Rough figures, taken from calculations and perturbed at random

Q: What does approximate HSE06 give for a complex of C occupying one As site and the Ga-on-As substitution at nearest-neighbour separation in zinc-blende GaAs?
A: The -2/-3 transition level relative to the CBM (downward) is 0 eV.